A fitted model's guesses for real and hypothetical materials (not calculations):

Within ML-r²SCAN, Ti with Br in solid solution (550 K) is found to have a ΔG_seg (bulk → GB) of -0.55 eV.

Within ML-r²SCAN, Ni with Sb in solid solution (700 K) is found to have a ΔG_seg (bulk → GB) of -0.73 eV.

W with Re in solid solution (550 K) was studied in ML-r²SCAN, where its ΔG_seg (bulk → GB) equals -0.58 eV.

W with Cr in solid solution (650 K) was studied in ML-r²SCAN, where its ΔG_seg (bulk → GB) equals -0.61 eV.